# Estimates from a network trained on simulations for real and hypothetical materials (not first-principles results)

P2SbSc in Fm-3m by ML-r²SCAN -> plasma energy 4.51 eV
amorphous Nb0.8Ti0.2O1.46N0.63 on GaN by ML-r²SCAN with hybrid band edges (remark: a learned potential made the glass; this method failed a lab check) -> conduction-band offset (insulator minus the semiconductor) 0.16 eV
SiZr3 in P42/n, neutral silicon vacancy, Si-rich by ML-r²SCAN -> formation energy E_f 3.96 eV
MgOs3PdS6 in P1 by ML-r²SCAN -> plasma energy 1.16 eV
As16Ba12Ca3Y6 in C2/m by ML-r²SCAN and r²SCAN+rVV10 -> clamped-ion dielectric permittivity ε(∞) 8.6
amorphous cobalt-yttrium-silicon-boron (14 at.% Co, 5 at.% Y, 64 at.% Si and 17 at.% B) by ML-r²SCAN (remark: a learned potential made the glass) -> density 4.47 g/cc
Ca2Ga3Pd in P2/m by ML-r²SCAN -> room-temperature resistivity 28.5 micro-ohm cm
Bi4InLa3SbZn2 in C2/m by ML-r²SCAN+rVV10 -> modulus of elasticity in shear 27.3 GPa
In0.0625Ga0.9375As/Hg0.25Zn0.75Se on InP(001) by ML-HSE06 with spin–orbit coupling (remark: this method failed a lab check) -> valence-band offset (first layer minus the second layer) 0.69 eV
LiLuS2 in Pnma, neutral lithium vacancy, Li-rich by ML-r²SCAN -> formation energy E_f 3.52 eV
HfZrRuPtSnSe in Pmm2, (010) surface by ML-r²SCAN -> VBM depth below vacuum 3.98 eV
K3Si4Te8 in C2/m by ML-r²SCAN+rVV10 -> predicted band-gap energy 1.46 eV